{"compound": "Mg2Cr3VS8", "space_group": "R-3m", "system": "(0001) surface plane, from the bulk band edges", "method": "ML-DFT-r2SCAN", "ionization energy [eV]": 4.90}